# Surrogate-model predictions for possibly hypothetical materials (not calculations)

ML-r²SCAN+D4 predicts that the (1 0 -3) facet of ZrTe2Se (space group No. 11) has a workfunction of 4.72 eV.
ML-r2SCAN meta-GGA gives Pd10Ag7Ga2Mn (space group No. 166) an estimated band gap of 0.00 eV.
ML-HSE06 hybrid DFT gives the (100) surface of SnGe3Se4 (space group Pm) (from the bulk band edges) a VBM depth below vacuum of 4.89 eV.
ML-r²SCAN+rVV10 with HSE06 band edges predicts that Ti5Se4 (100) (I4/m) on a Cu2ZnSiTe4 (103) (I-42m) substrate (remark: this method failed a lab check) has a Schottky barrier height for electrons of 0.49 eV.
ML-r2SCAN meta-GGA gives GaSi3Ag12Au4 (space group No. 157) an E_f of 0.05 eV atom⁻¹.
ML-r2SCAN meta-GGA gives amorphous SiO2/HfO2 with an oxide layer of 75% Tb and 25% Be (remark: a learned potential made the glass; this method failed a lab check; the HfO2 is largely crystalline) a Vt shift of -0.330 V.
ML-r2SCAN meta-GGA gives glassy Co0.64Zn0.25W0.11 (remark: a learned potential made the glass) a volumetric mass density of 10.25 g/cm³.
an ML model of a dielectric-dependent hybrid + SOC predicts that β-Ga1.25Al0.75O3/β-Ga0.5Al1.5O3, coherently strained to (001)-oriented β-Al0.5In0.25Ga1.25O3 (remark: this method failed a lab check) has a VBM of the first layer relative to the second layer of 0.24 eV.
ML-r²SCAN with hybrid band edges, after melting in r²SCAN predicts that amorphous Sc0.7Y0.3O0.91N0.39 on Si (remark: this method failed a lab check) has a conduction-edge offset (barrier for electrons) of 1.21 eV.
ML-r²SCAN+rVV10 gives NbTlRb2Se4 (space group No. 121) an effective mass of holes of 1.23 m₀.
ML-r2SCAN meta-GGA gives Ti4MgY4N8 (space group No. 164) a plasma energy of 3.05 eV.
ML-HSE06 + SOC gives CdTe/GaP0.375As0.625, coherently strained to (110)-oriented GaAs (remark: this method failed a lab check) a CBM of the second layer relative to the first layer of 0.41 eV.
ML-HSE06 hybrid DFT gives a Cd-on-Ag substitution in Ag3RbS2 (space group No. 12) (remark: further charges may be stable) a (0/+1) level relative to the valence band maximum of 1.13 eV.
ML-HSE06 hybrid DFT predicts that the (110) surface of Cu2GeTeSe2 (space group Imm2) (from the bulk band edges) has a VBM depth below vacuum of 5.34 eV.
ML-r2SCAN meta-GGA predicts that RbNbAs2O8 (space group No. 12) has an isotopically pure average lattice thermal conductivity at 300 K (r2SCAN, BTE) of 1.25 W m⁻¹ K⁻¹.
ML-r²SCAN+rVV10 gives ZrInNaTeSe6 (space group No. 5) a me* of 0.57 m₀.